None of the values below was calculated or measured; each is a machine-learned estimate of what the named method would yield. Some random noise has been added.

For the first-neighbour pair formed by Ge substituting for Si and Sc on a host lattice site in Si (Fd-3m), estimated HSE06 gives the complex binding energy (sum of the two neutral formation energies minus that of the neutral pair) as -0.64 eV.
The estimated HSE06 prediction for the pair binding energy (neutral charge states, negative if unbound) of Si containing the vanadium interstitial and H on a host lattice site as nearest neighbours is 3.22 eV.
This section concerns Cd occupying one Ge site as a nearest neighbour of one Cd atom in place of a host Si atom in SiGe, ordered as zinc blende (the real alloy is random) (remark: all defects neutral), whose defect-defect binding energy in estimated HSE06 is 1.6 eV.
The short answer is that the estimated HSE06 overall binding energy for a vacancy with one B and one Al on neighbouring lattice sites in germanium (remark: all defects neutral) is about 0.99 eV.
[estimated HSE06] The pair binding energy for a substitutional Cu atom in the first coordination shell of a single Cu interstitial in silicon (remark: all defects neutral) is 1.5 eV.
Using estimated HSE06, we find that the binding energy (separated minus paired, all defects neutral) for SiGe, ordered as zinc blende (the real alloy is random) containing Au on the Si sublattice and Be at a site normally held by Si as nearest neighbours is 0.6 eV.
The estimated HSE06 result for the pair binding energy (neutral charge states, negative if unbound) of B substituting for Ge next to a single Zr atom replacing Ge in germanium is 0.54 eV.
Checked the estimated HSE06 neutral complex binding energy for a single Zn interstitial next to one Al atom in an interstitial position in silicon and got 1.04 eV.
Our estimated HSE06 estimate of the binding energy of the added interstitial for the Nb interstitial trapped by a single P4V defect in germanium (remark: all defects neutral) is 3.0 eV.
For a monovacancy with one Zn substituted in its first shell in Si with the Zr_i defect attached (remark: all defects neutral), estimated HSE06 gives the binding energy of the added interstitial as about 3.2 eV.
Density functional theory with estimated HSE06 puts the binding energy (separated minus paired, all defects neutral) for the first-neighbour pair formed by the C_i defect and an interstitial Zn atom in Si at 1.5 eV.
If estimated HSE06 is used for a vacant site bordered by one As and three C in substitutional positions in Si, the resulting total binding energy (neutral cluster relative to all its separate neutral parts, positive if bound) is 3.4 eV.
The estimated HSE06 neutral-pair binding energy (positive when the pair is more stable than its separate neutral parts) for an extra C atom between lattice sites next to the Mg-on-Ge substitution in Ge (Fd-3m) is about 1.9 eV.
